Calculated results with some random noise added

At the approximate HSE level, P migration by the interstitial mechanism in HfO2 (P21/c) (monoclinic, charge +5) shows a migration barrier (within the (1 0 0) plane) of 2.38 eV.